Machine-learning estimates, not calculations

Ru(0001) [P63/mmc]/YSi2(11-20) [P6/mmm] stack by surrogate r2SCAN+rVV10 -> work of separation 3.62 J/m²
RuAs2(101) [Pnnm]/ZnCl2(010) [Pna21] stack by surrogate r2SCAN+rVV10 -> work of separation 0.9 J/m²
Bi2Al4O9(001) [Pbam]/RuS2(100) [Pa-3] stack by surrogate r2SCAN+rVV10 -> work of separation 0.65 J/m²
TiW(100) [Fd-3m] [bcc (100)]/YCu5(10-10) [P6/mmm] stack by surrogate r2SCAN+rVV10 -> work of separation 3.4 J/m²
I4/mmm Hf3Te2(001) on Pa-3 PtP2(100) by surrogate r2SCAN+rVV10 (remark: this method failed a lab check: work of separation) -> work of separation 0.54 J/m²
BiInO3(100) [Pna21]/AlAs(110) [F-43m] stack by surrogate r2SCAN+rVV10 -> work of separation 1.85 J/m²
Zr(0001) on Nb2O5(110) (B-type pentoxide structure) by surrogate r2SCAN+rVV10 (remark: this method failed a lab check: a work of adhesion's change between two substrates) -> work of separation 3.28 J/m²
BaNb4O6(100) [P4/mmm]/YSF(10-10) [P63/mmc] stack by surrogate r2SCAN+rVV10 (remark: this method failed a lab check: work of separation) -> work of separation 1.01 J/m²
Ca2SnO4(010) [Pbam]/Ba3As2O8(0001) [R-3m] stack by surrogate r2SCAN+rVV10 -> work of separation 0.85 J/m²
PdHg(111) [P4/mmm]/VIr3(100) [Pm-3m] stack by surrogate r2SCAN+rVV10 -> work of separation 3.83 J/m²
CuZn(110) on CaSnO3(001) (orthorhombic perovskite structure) by surrogate r2SCAN+rVV10 (remark: this method failed a lab check: a work of adhesion's change between two substrates) -> work of separation 1.22 J/m²
Pm-3n V3Sb(100) on P63/mmc PdTe(10-10) by surrogate r2SCAN+rVV10 -> work of separation 2.56 J/m²